crystal & space group & case & method & remark & result \\
\hline
ZrIr$_{2}$/InAlAs$_{2}$(110) metal-semiconductor junction & - & - & ML-r2SCAN meta-GGA & - & interface energy per unit area 0.79 J m⁻² \\
amorphous Si56B28Mo9Al7 oxide & - & - & ML-r2SCAN+rVV10 & a learned potential made the glass & mass density 2.41 g/cm3 \\
C$_{13}$H$_{13}$ClN$_{2}$OS & No. 2 & - & ML-r2SCAN+rVV10 & - & predicted VBM–CBM gap 2.95 eV \\
C$_{3}$Ge & No. 166 & - & ML-r2SCAN+rVV10, quasi-harmonic to first order & - & mean linear thermal expansion coefficient at room temperature from r2SCAN 10.0 10⁻⁶/K \\
MgNiCoO4 & Imma & - & ML-r2SCAN+U & - & G 73 GPa \\
amorphous Hf$_{0.57}$Zr$_{0.27}$Si$_{0.16}$O$_{2}$ & - & - & ML-r2SCAN+rVV10 & a learned potential made the glass & mass density 7.26 g/cm3 \\
Nb & - & In as a dilute alloying solute & ML-r2SCAN meta-GGA & - & heat of solution ΔH$_{sol}$ from the pure element -0.33 eV \\
silver zinc tin sulfide (001) grown on rhombohedral alumina(11$\bar{2}$3), coincidence cell 4 & - & - & ML-r2SCAN+rVV10 & this method failed a lab check & separation work 0.96 J m⁻² \\
amorphous As45Zn21Sn18Mg16 oxide & - & - & ML-r2SCAN+rVV10 & a learned potential made the glass & mass density 4.92 g/cm3 \\
Ba$_{2}$LaO$_{11}$V$_{3}$ & No. 14 & - & ML-HSE06 hybrid DFT & - & predicted VBM–CBM gap 5.11 eV \\
amorphous As48Sb25Se27 & - & - & ML-r2SCAN with HSE06's shift & a learned potential made the glass; this method failed a lab check & predicted optical band gap E$_{g}$ from the Tauc plot 0.75 eV \\
monolayer Sb2Te3 on Co(0001) & - & - & ML-r2SCAN+rVV10 & - & unrelaxed W$_{sep}$ 1.46 J m⁻² \\
C$_{9}$N$_{10}$PdTa$_{12}$ & No. 25 & - & ML-r2SCAN meta-GGA & - & formation enthalpy -0.80 eV per atom \\
Al$_{2}$Mg$_{2}$Y(01$\bar{1}$2) surface & No. 164 & - & ML-r2SCAN meta-GGA & - & WF 3.74 eV \\
GeP$_{3}$S$_{4}$Y$_{8}$ & No. 166 & - & ML-r2SCAN meta-GGA & - & formation enthalpy -2.04 eV per atom \\
Fe$_{0.62}$Mn$_{0.15}$Si$_{0.14}$Mo$_{0.09}$ glass & - & - & ML-r2SCAN meta-GGA & a learned potential made the glass & mass density 7.31 g/cm3 \\